Machine-learning estimates, not calculations

| crystal | system | theory | remark | result |
|---|---|---|---|---|
| SiC | Mg in interstitial configuration in the 0 charge state, 4H | surrogate r2SCAN | - | diffusion barrier 2.2 eV |
| zinc-blende GaP | Sb on Ga moving with a neighbouring V_Ga with charge -1 | surrogate r2SCAN | - | rate-limiting migration barrier 2.35 eV |
| wurtzite GaN | nearest-neighbour configuration of the Li-on-Ga substitution and an interstitial N atom | estimated HSE06 | - | binding energy associated with Li_Ga(-1) + N_i(+1) → Li_Ga–N_i(0) 2.67 eV |
| monoclinic ZrO2 | Ge on Zr's site next to Se on O's site | surrogate HSE06 | shallow levels aren't counted | transition level above valence band (+6/+4) 0.23 eV |